Machine-learning estimates, not calculations

monoclinic Zn2V2O7(110)/tetragonal LaOCl(001) interface by ML-r2SCAN+rVV10 => work of separation W_sep 0.3 J m-2
cubic CdS(110)/tetragonal ZnF2(110) interface by ML-r2SCAN+rVV10 => work of separation W_sep 0.4 J m-2
full-Heusler Co2FeAl(110)/orthorhombic Sb2Se3(101) interface by ML-r2SCAN+rVV10 (remark: this method failed a lab check: work of separation) => work of separation W_sep 2 J m-2
monoclinic Cu6Sn5(001)/tetragonal Sn(110) interface by ML-r2SCAN+rVV10 => work of separation W_sep 1.5 J m-2
trigonal SrMg2Sb2(0001)/cubic BaZrO3(110) interface by ML-r2SCAN+rVV10 => work of separation W_sep 1 J m-2
cubic ScS(100)/monoclinic Sr2B2O5(001) interface by ML-r2SCAN+rVV10 (remark: this method failed a lab check: work of separation) => work of separation W_sep 0.8 J m-2
Ir(001)/C-terminated Ti3AlC(111) (antiperovskite structure) by ML-r2SCAN+rVV10 (remark: this method has passed no lab check, and failed one on pairs that react) => work of separation W_sep 5.7 J m-2
Pbam Ru5Si3(110) on F-43m YNiSb(110) by ML-r2SCAN+rVV10 (remark: this method failed a lab check: work of separation) => work of separation W_sep 2.8 J m-2
cubic FeS2(100)/orthorhombic ZnGeN2(010) interface by ML-r2SCAN+rVV10 => work of separation W_sep 2.3 J m-2
Pnnm PtO2(100) on F-43m BN(110) by ML-r2SCAN+rVV10 => work of separation W_sep 1.4 J m-2
R-3m Sb(0001) on Cmcm ScGe2(021) by ML-r2SCAN+rVV10 => work of separation W_sep 0.8 J m-2
P63/mcm Hf5Al3N(10-10) on Pm-3m ScPt(110) by ML-r2SCAN+rVV10 => work of separation W_sep 3.3 J m-2
tetragonal CoGa3(001)/trigonal CuScS2(11-20) interface by ML-r2SCAN+rVV10 (remark: this method failed a lab check: work of separation) => work of separation W_sep 1.7 J m-2
Ce(111)/LaScO3(001) (orthorhombic perovskite structure) by ML-r2SCAN+rVV10 (remark: this method failed a lab check: a work of adhesion's change between two substrates) => work of separation W_sep 1.7 J m-2
tetragonal CuAu(001)/α-BaCu2Se2(100) interface by ML-r2SCAN+rVV10 (remark: this method failed a lab check: work of separation) => work of separation W_sep 2.3 J m-2
Ga(010)/LiF(001) (rock salt structure) by ML-r2SCAN+rVV10 (remark: this method failed a lab check: a work of adhesion's change between two substrates) => work of separation W_sep 0.2 J m-2
bixbyite Dy2O3(110)/cubic CuCl(110) interface by ML-r2SCAN+rVV10 => work of separation W_sep 1.1 J m-2
hexagonal CuS(0001)/pyrochlore Bi2Ru2O7(111) interface by ML-r2SCAN+rVV10 => work of separation W_sep 1.7 J m-2
D8m W5Si3(110)/body-centered cubic Na(110) interface by ML-r2SCAN+rVV10 => work of separation W_sep 1.5 J m-2
body-centered cubic Li(110)/cubic V3Ge(110) interface by ML-r2SCAN+rVV10 => work of separation W_sep 2.2 J m-2
cubic LaNi2(110)/hexagonal TaB2(10-11) interface by ML-r2SCAN+rVV10 => work of separation W_sep 3.2 J m-2
hexagonal Ti2GaC(0001)/hexagonal Pt2Si3(0001) interface by ML-r2SCAN+rVV10 => work of separation W_sep 4.4 J m-2
tetragonal Ti5Si4(001)/rutile-type CoF2(110) interface by ML-r2SCAN+rVV10 (remark: this method failed a lab check: work of separation) => work of separation W_sep 2 J m-2
orthorhombic InI(010)/cubic ZrO2(110) interface by ML-r2SCAN+rVV10 => work of separation W_sep 0.7 J m-2
Co(0001)/Sr-terminated SrSnO3(010) (orthorhombic perovskite structure) by ML-r2SCAN+rVV10 (remark: this method failed a lab check: a work of adhesion's change between two substrates) => work of separation W_sep 1.1 J m-2
cubic Ni3Ge(100)/hexagonal Co(0001) interface by ML-r2SCAN+rVV10 => work of separation W_sep 4.5 J m-2
AgMg(110)/LiTaO3(11−20) (lithium niobate structure) by ML-r2SCAN+rVV10 (remark: this method failed a lab check: a work of adhesion's change between two substrates) => work of separation W_sep 1.3 J m-2
R-3m PtCoO2(0001) on Fm-3m Co(110) by ML-r2SCAN+rVV10 => work of separation W_sep 5.5 J m-2
cubic LaPd3(100)/cubic InAs(100) interface by ML-r2SCAN+rVV10 (remark: this method failed a lab check: work of separation) => work of separation W_sep 3.1 J m-2
hexagonal NbB2(10-11)/CsCl-type HoRh(111) interface by ML-r2SCAN+rVV10 => work of separation W_sep 3.4 J m-2
wolframite-type ZnWO4(110)/orthorhombic K2PtS2(001) interface by ML-r2SCAN+rVV10 => work of separation W_sep 0.7 J m-2
P-3m1 PtSe2(0001) on Fm-3m Ir(100) by ML-r2SCAN+rVV10 => work of separation W_sep 2 J m-2